Machine-learning estimates, not calculations

| formula | method | remark | result |
|---|---|---|---|
| Fm-3m Ag(111) on Cmcm TlI(001) | ML-estimated r2SCAN+rVV10 | this method failed a lab check: work of separation | work of separation per unit area 0.67 J/m2 |
| LaSn3(110) on top of AgLaOS(102) | ML-estimated r2SCAN+rVV10 | this method failed a lab check: work of separation | work of separation per unit area 1.18 J/m2 |
| Fm-3m Th(100) on Fddd TiGe2(010) | ML-estimated r2SCAN+rVV10 | - | work of separation per unit area 2.4 J/m2 |
| Fm-3m Au(110) on P63/mmc Mg(0001) | ML-estimated r2SCAN+rVV10 | - | work of separation per unit area 2.56 J/m2 |
| I4/mcm Nb5Ge3(110) on P63/mmc Ti(0001) | ML-estimated r2SCAN+rVV10 | - | work of separation per unit area 4.49 J/m2 |
| VIr3(100) on top of RbO(011) | ML-estimated r2SCAN+rVV10 | this method failed a lab check: work of separation | work of separation per unit area 0.62 J/m2 |
| I4/mcm Mo2B(101) on Fd-3m HfMo2(110) | ML-estimated r2SCAN+rVV10 | - | work of separation per unit area 6.05 J/m2 |
| Ru(10-11) on top of Pd20Te7(11-20) | ML-estimated r2SCAN+rVV10 | - | work of separation per unit area 3.46 J/m2 |
| Fm-3m Cu(111) on I41/a ZrGeO4(103) | ML-estimated r2SCAN+rVV10 | this method failed a lab check: work of separation | work of separation per unit area 1.4 J/m2 |
| SiC(110) [F-43m] on top of RbAlF4(001) | ML-estimated r2SCAN+rVV10 | - | work of separation per unit area 0.2 J/m2 |
| P6/mmm YB2(10-10) on R-3m RbTmS2(0001) | ML-estimated r2SCAN+rVV10 | this method failed a lab check: work of separation | work of separation per unit area 0.65 J/m2 |
| Ba(110)–baddeleyite-structured HfO2(001) interface | ML-estimated r2SCAN+rVV10 | this method failed a lab check: a work of adhesion's change between two substrates | interface separation energy 1.31 J/m2 |
| AlN(0001)B on top of KCl(100) | ML-estimated r2SCAN+rVV10 | - | work of separation per unit area 0.77 J/m2 |
| TiO(001) on top of Bi2O2S(021) | ML-estimated r2SCAN+rVV10 | this method failed a lab check: work of separation | work of separation per unit area 1.82 J/m2 |
| Hf5Ge3(0001) on top of Ac(111) | ML-estimated r2SCAN+rVV10 | - | work of separation per unit area 2.21 J/m2 |
| Pm-3m YPd3(100) on P63/mmc NiSb(10-11) | ML-estimated r2SCAN+rVV10 | - | work of separation per unit area 2.96 J/m2 |
| PtIn2(111) on top of TeO2(110) | ML-estimated r2SCAN+rVV10 | this method failed a lab check: work of separation | work of separation per unit area 0.62 J/m2 |
| Imm2 Cu2SnTe3(010) on P-3m1 Ag2F(01-11) | ML-estimated r2SCAN+rVV10 | - | work of separation per unit area 0.77 J/m2 |
| Li(110) on top of SrCl2(111) | ML-estimated r2SCAN+rVV10 | this method failed a lab check: work of separation | work of separation per unit area 0.31 J/m2 |
| Mg(10-10) on top of Ti2InN(0001) | ML-estimated r2SCAN+rVV10 | - | work of separation per unit area 3.01 J/m2 |
| TaIr3(100) on top of YRh2(111) | ML-estimated r2SCAN+rVV10 | - | work of separation per unit area 4.52 J/m2 |
| P6/mmm LaZn5(0001) on Pm-3m ScRh3(110) | ML-estimated r2SCAN+rVV10 | - | work of separation per unit area 3.81 J/m2 |
| PdCoO2(01-12) on top of Zr2InN(0001) | ML-estimated r2SCAN+rVV10 | - | work of separation per unit area 4.27 J/m2 |
| TiB2(10-11) on top of Rb2O(111) | ML-estimated r2SCAN+rVV10 | this method failed a lab check: work of separation | work of separation per unit area 0.6 J/m2 |
| Cu(110) on top of Li2CN2(100) | ML-estimated r2SCAN+rVV10 | this method failed a lab check: work of separation | work of separation per unit area 0.85 J/m2 |
| Ir(100) on top of bcc W(110) | ML-estimated r2SCAN+rVV10 | - | work of separation per unit area 7.22 J/m2 |
| tetragonal PbTiO3(100) on top of VFeSb(110) | ML-estimated r2SCAN+rVV10 | - | work of separation per unit area 1.62 J/m2 |
| Fm-3m PtIn2(110) on Fm-3m K2S(110) | ML-estimated r2SCAN+rVV10 | this method failed a lab check: work of separation | work of separation per unit area 0.7 J/m2 |
| Sr(001)–diamond-structured C(110) interface | ML-estimated r2SCAN+rVV10 | this method failed its lab check | interface separation energy 2.23 J/m2 |
| VRh3(100) on top of Be2C(111) | ML-estimated r2SCAN+rVV10 | this method failed a lab check: work of separation | work of separation per unit area 2.99 J/m2 |
| BaMoO3(111) on top of CuAu3(111) | ML-estimated r2SCAN+rVV10 | - | work of separation per unit area 2.79 J/m2 |
| P-6m2 MoP(10-11) on Pmmn Cu3Sn(001) | ML-estimated r2SCAN+rVV10 | - | work of separation per unit area 2.57 J/m2 |